# Predictions of a model fitted to DFT

Calculations on the kagome CoSn(0001)/columbite MgNb₂O₆(100) interface with ML-r²SCAN+rVV10 with HSE06 band edges (remark: this method failed a lab check) yield an electron barrier of 1.9 eV. Calculations on Bi₃O₃(VO₄) in R3m with ML-r2SCAN (remark: without LO-TO splitting) yield a highest zone-center phonon of 880 cm-1. Calculations on Cmcm ScGe2(010) on Pm-3m RuAl(110), fit 3 with ML-r²SCAN+rVV10 (remark: this method failed a lab check) yield a work of separation of 3.8 J/m². With ML-r2SCAN, we obtain for NaRuO2 in C2/m a shear modulus of 67 GPa. Calculations on Y(Zr) in ordered Hf₀.₅Zr₀.₅O₂ in P1̄ with ML-r²SCAN with HSE06 band edges (remark: further charges may be stable) yield a transition level above valence band (0/-1) of 0.8 eV. With ML-r2SCAN, we obtain for CsScHf2N4 in R-3m a formation energy of -1.7 eV/atom. Calculations on the junction between In₀.₁₈₇₅Ga₀.₈₁₂₅As₀.₀₆₂₅Sb₀.₉₃₇₅ and InP on GaAs(001) with ML-HSE06+SOC (remark: this method failed a lab check) yield a hole barrier from the first layer into the second of 1.4 eV. With ML-r²SCAN with HSE06's shift, we obtain for (HfO₂)₀.₄₆(SiO₂)₀.₂₈(ZrO₂)₀.₂₆ glass (remark: a learned potential made the glass; this method failed a lab check) an estimated Tauc gap of 5.5 eV. With ML-r2SCAN, we obtain for the (110) surface of Sr3Ni4Sn13 in Pm-3n a surface energy of 0.6 J/m2. With ML-r2SCAN, we obtain for MnAlZnIr₃ in P3̄m1 a mean linear thermal expansion at 300 K of 8 ppm/K. Calculations on F solute in Mo at 400 K with ML-r2SCAN yield a free energy of segregation to grain boundaries of -2.7 eV. With ML-r²SCAN+rVV10, we obtain for LiPuCl₅ in C2/c a hole mass of 5 m_e. Calculations on Va(Cu) (q = 0) in FeRh₂Cu in Fm3̄m (copper chemical potential at its upper limit) with ML-r2SCAN yield a formation energy of 1.7 eV. Calculations on a dilute Rh impurity in P in Cmce with ML-r²SCAN+rVV10 yield a heat of solution from its element of 0.2 eV. With ML-RPBE, we obtain for a (010) slab of La₃Mg₃Mn₂ in C2/m an adsorption energy of H by RPBE of -0.6 eV. With ML-r2SCAN, we obtain for Cs₃YF₆ in P2₁/c a hole mass of 15 m_e. With ML-r2SCAN, we obtain for Ta₂TcAs₃Ru₄ in Cmcm a shear modulus of 89 GPa. Calculations on Va(Mg) in Mg₈Cu₇AgS₈ in Pc with ML-r²SCAN with HSE06 band edges (remark: further charges may be stable) yield a transition level above valence band (0/-1) of 0.1 eV. With ML-r²SCAN+rVV10, we obtain for KGaAl₂SnAs₄ in R3m a mean lattice thermal conductivity with one isotope of each element at 300 K by the Boltzmann equation in r2SCAN of 8 W/(m K). With ML-r²SCAN+rVV10, we obtain for AgSb4Te7 in P-3m1 a formation energy of -0.1 eV/atom. Calculations on the Zn(101̄0)–single-layer GaS interface with ML-r²SCAN+rVV10 with HSE06 band edges (remark: this method failed a lab check) yield an electron barrier of 0.7 eV. Calculations on bcc Mo(110) on a monoclinic BiScO₃(010) substrate with ML-r²SCAN+rVV10 (remark: this method failed a lab check) yield a work of separation of 2.7 J/m². With ML-r2SCAN, we obtain for PbThMo₁₀Re₂Se₆S₁₀ in P1̄ (temperature: 300) a mean lattice thermal conductivity with one isotope of each element at 300 K by the Boltzmann equation in r2SCAN of 1.0 W/(m K). Calculations on an amorphous SiO₂/HfO₂ gate stack with 75% W–25% Ge oxide dipole layer with ML-r2SCAN (remark: a learned potential made the glass; this method failed a lab check; the HfO2 is largely crystalline) yield a threshold shift of -0.19 V.